Estimates from a network trained on simulations for possibly hypothetical materials (not simulated directly)

When Sr5Cr2Rh7 (P-1) is calculated with ML-DFT (r2SCAN), the bulk modulus is 79 GPa.

When MnLaGeO$_5$ (P-1) is calculated with ML-r2SCAN+U, the bulk modulus is 123 GPa.

We ran ML-r2SCAN+rVV10 on AgZnHgGeSe4 (R3m) and found that its bulk modulus is 56 GPa.

We ran ML-r2SCAN+rVV10 on La2V5Sb3 (Cmcm) and found that its bulk modulus is 80 GPa.